Estimates, from a fitted model

# ML-estimated bandgap [eV]; ML-estimated Debye θ [K]
Si3N3.4132V0.2968O0.22 is 3.24 858
GdH2BrO5 is 4.95 302
Ca2CdWO6 is 3.47 415
NaInIr2O6 is 0.39 375
Na2Si2Zn3S8 is 3.72 294
Pr2MgSe4 [Fd-3m] is 2.23 218
Cd0.7Mn0.3O is 2.13 374
Li7GaNi3Sn9Se26 is 1.11 202